Estimated by a model fitted to DFT

Crystal & Theory & Remark & Result \\
\hline
Cu (110) on BaSe₃ (100) & ML-estimated r²SCAN+rVV10 & this method failed a lab check: work of separation & work of separation (WoS) 2 J/m2 \\
Ca₂Nb₂O₇ (110) on Sc₂Si₂O₇ (010) & ML-estimated r²SCAN+rVV10 & - & work of separation (WoS) 0.9 J/m2 \\
VN (100) on AlGaAs₂ (001) [zincblende (100)] & ML-estimated r²SCAN+rVV10 & this method failed a lab check: work of separation & work of separation (WoS) 1.1 J/m2 \\
BaHfN₂ (001) on CaHCl (001) & ML-estimated r²SCAN+rVV10 & - & work of separation (WoS) 0.3 J/m2 \\
TbMg (110) on Ni₅Ge₃ (100) & ML-estimated r²SCAN+rVV10 & - & work of separation (WoS) 3.1 J/m2 \\
BaAgP (101̄0) on SrBi₂O₄ (100) & ML-estimated r²SCAN+rVV10 & - & work of separation (WoS) 0.4 J/m2 \\
Pm-3m HoMg(100) on I4/mmm MoSi2(110) & ML-estimated r²SCAN+rVV10 & - & work of separation (WoS) 3.1 J/m2 \\
In (101) on La₂O₂Se (0001) & ML-estimated r²SCAN+rVV10 & this method failed a lab check: work of separation & work of separation (WoS) 0.6 J/m2 \\
InF₃ (0001) on CeO₂ (111) & ML-estimated r²SCAN+rVV10 & - & work of separation (WoS) 0.8 J/m2 \\
CoGe₂ (201) on OsAs₂ (010) & ML-estimated r²SCAN+rVV10 & this method failed a lab check: work of separation & work of separation (WoS) 1.9 J/m2 \\
P63/mmc TaS2(0001) on Pnnm PtGe2(110) & ML-estimated r²SCAN+rVV10 & - & work of separation (WoS) 0.7 J/m2 \\
Ti-terminated aluminium diboride-structured TiB₂ (0001)–Na (110) interface & ML-estimated r²SCAN+rVV10 & this method has passed no lab check, and failed one on pairs that react & interfacial cleavage energy 1.6 J/m2 \\
P-62m SrP(10-10) on Pmn21 Cu2CdGeS4(010) & ML-estimated r²SCAN+rVV10 & - & work of separation (WoS) 1 J/m2 \\
Nb₃Si₂ (100) on Bi₂MgO₆ (100) & ML-estimated r²SCAN+rVV10 & this method failed a lab check: work of separation & work of separation (WoS) 5.7 J/m2 \\
Pm-3m FeCo(110) on C2/m NbTe2(20-1) & ML-estimated r²SCAN+rVV10 & - & work of separation (WoS) 1.5 J/m2 \\
CuAl₂ (101) on HfS₃ (001) & ML-estimated r²SCAN+rVV10 & this method failed a lab check: work of separation & work of separation (WoS) 0.8 J/m2 \\
I41/amd TaBO4(110) on P63mc PbI2(0001) [4H polytype] & ML-estimated r²SCAN+rVV10 & - & work of separation (WoS) 0.2 J/m2 \\
CuAu₃ (110) on Ir (110) & ML-estimated r²SCAN+rVV10 & - & work of separation (WoS) 4.4 J/m2 \\
Fe(110) on Mo2C(101) (ζ-Fe2N structure) & ML-estimated r²SCAN+rVV10 & this method has passed no lab check, and failed one on pairs that react & interfacial cleavage energy 4.3 J/m2 \\
Ti (101̄1) on CoAl (100) & ML-estimated r²SCAN+rVV10 & - & work of separation (WoS) 6.6 J/m2 \\
TiS₃ (001) on MgCN₂ (011̄2) & ML-estimated r²SCAN+rVV10 & - & work of separation (WoS) 0.4 J/m2 \\
I-42d CuGaTe2(110) on P42/ncm AuBr(001) & ML-estimated r²SCAN+rVV10 & - & work of separation (WoS) 0.2 J/m2 \\
CaF₂ (110) on MgS (100) & ML-estimated r²SCAN+rVV10 & - & work of separation (WoS) 0.9 J/m2 \\
CrB-structured YSi (010)–Mo (110) interface & ML-estimated r²SCAN+rVV10 & this method has passed no lab check, and failed one on pairs that react & interfacial cleavage energy 2.8 J/m2 \\